Machine-learning estimates for possibly hypothetical materials:

triclinic H16 N2 Se4 W8 [P1̄]
functional: ML-r2SCAN+rVV10
mh*: 1.8 m0

triclinic Bi5 K3 O10 Sr1 [P1̄]
functional: ML-DFT-r2SCAN
mh*: 4 m0

orthorhombic strontium bromide [Pnma]
functional: ML-r2SCAN+rVV10
mh*: 2.0 m0

orthorhombic Ba1 F8 Hf1 Sr1 [Pnma]
functional: ML-DFT-r2SCAN
mh*: 15 m0

tetragonal O1 Sb2 Sr4 [I4/mmm]
functional: ML-r2SCAN+rVV10, averaged at 300 K
direction-averaged hole mass: 0.5 m0

rhombohedral Ni5 O15 Sr6 [R32]
functional: ML-r2SCAN+U
mh*: 19 m0

orthorhombic Mg2 O3 Sr1 [Immm]
functional: ML-HSE06 with spin-orbit coupling where it matters, averaged at 300 K, over all directions
⟨mh*⟩ (HSE06): 1.2 m0

orthorhombic La5 Po6 S4 Tl5 [Pmn2₁]
functional: ML-r2SCAN+rVV10
mh*: 0.4 m0

tetragonal Ag1 Au2 Se4 Ta1 [P4̄2m]
functional: ML-r2SCAN+rVV10
mh*: 0.5 m0

rhombohedral O12 Rh2 Te3 [R3̄]
functional: ML-r2SCAN+U
mh*: 7 m0

orthorhombic Ba2 Bi1 F8 [Imm2]
functional: ML-DFT-r2SCAN
mh*: 8 m0

K3CuSn4 [Pmmn]
functional: ML-DFT-r2SCAN
mh*: 0.6 m0

tetragonal samarium cobaltite [P4mm]
functional: ML-r2SCAN+U
mh*: 2.0 m0

trigonal tin(IV) selenite [P3̄]
functional: ML-r2SCAN+rVV10, averaged at 300 K
direction-averaged hole mass: 4 m0

orthorhombic Ca19 Ge1 N18 Sr6 [P2₁2₁2₁]
functional: ML-r2SCAN+U+rVV10
mh*: 7 m0

trigonal Mg1 Na1 Sc1 Te3 [P3̄m1]
functional: ML-DFT-r2SCAN
mh*: 0.5 m0